{"formula": "a-Si–Sr–Ti–O–N (31.8 at.% Si, 1.7 at.% Sr, 1.4 at.% Ti, 59.2 at.% O and 5.9 at.% N)", "xc": "ML-DFT-r2SCAN", "remark": "a learned potential made the glass", "formation energy [eV/atom]": -2.74}
{"formula": "non-crystalline (La2O3)0.514(Al2O3)0.299(SiO2)0.131(Ta2O5)0.056", "xc": "ML-DFT-r2SCAN", "remark": "a learned potential made the glass", "formation energy [eV/atom]": -3.44}
{"formula": "non-crystalline Ge17Sb35Te48", "xc": "ML-r2SCAN+D3", "remark": "a learned potential made the glass", "formation energy [eV/atom]": 0.04}
{"formula": "amorphous Y56Si29Al10Ti5 oxynitride with 36% N", "xc": "ML-DFT-r2SCAN", "remark": "a learned potential made the glass", "formation energy [eV/atom]": -2.72}